Rough figures, taken from calculations and perturbed at random

Compound & Symmetry & System & Method & Remark & Result \\
\hline
HfO2 & - & W(i) in the +6 charge state, polar orthorhombic & approximate HSE06 & - & migration barrier (along [0 0 1]) 2.26 eV \\
TiSi2 & Fddd & vacancy-mediated Re_Ti (V_Ti partner), C54 & approximate r2SCAN & In r2SCAN the search met a form with two or more host atoms on other elements' sites, 1.6 eV under the path's top & migration energy (in all three dimensions) 4.83 eV \\
WSe2 & - & interstitial Mn atoms with charge +2, bulk 2H, unpaired electrons: 5 & approximate r2SCAN & - & hopping barrier for long-range diffusion (within the (0 0 1) plane) 1.22 eV \\
bixbyite Sc2O3 & - & Ge_i, q = +4 & approximate r2SCAN & - & migration energy (in all three dimensions) 1.74 eV \\
HfSiO4 & - & +1 state of N substituting O and migrating via a O vacancy, zircon-type & approximate r2SCAN & In r2SCAN a form with the empty site further from the guest, or the host further rearranged, lies up to 0.4 eV below the lowest compact form & rate-limiting migration barrier (along [1 0 0]) 1.85 eV \\
β-Ga2O3 & - & interstitial Na atoms in the +1 charge state & approximate r2SCAN & - & energy barrier for diffusion (excluding formation) (along [0 1 0]) 0.39 eV \\
BeO & - & interstitial Br atoms in the -1 charge state, wurtzite & approximate r2SCAN & - & activation energy for migration (in all three dimensions) 2.25 eV \\
YF3 & - & Fe_i [+3], orthorhombic, unpaired electrons: 5 & approximate r2SCAN & - & migration barrier (along [0 1 0]) 2.23 eV \\
Si & Fd-3m & interstitial Mn atoms in charge state +1, diamond-cubic, unpaired electrons: 4 & approximate HSE06 & - & kinetic barrier to long-range diffusion (in all three dimensions) 0.92 eV \\
α-quartz SiO2 & - & Li interstitial, q = +1 & approximate HSE06 & - & migration barrier (along [0 0 1]) 0.18 eV \\
GaN & - & -1 state of F atom at an interstitial site, wurtzite & approximate r2SCAN & - & migration barrier (along [0 0 1]) 1.72 eV \\
MgO & Fm-3m & Mn interstitial, q = +2, rock-salt, unpaired electrons: 5 & approximate r2SCAN & - & long-range migration barrier (in all three dimensions) 0.51 eV \\
SiC & F-43m & interstitial zirconium diffusion, 3C, charge +2 & approximate r2SCAN & If the spin changes on the way, to 2 unpaired electrons, the barrier in r2SCAN could be as low as 1.84 eV & hopping barrier for long-range diffusion (in all three dimensions) 2.09 eV \\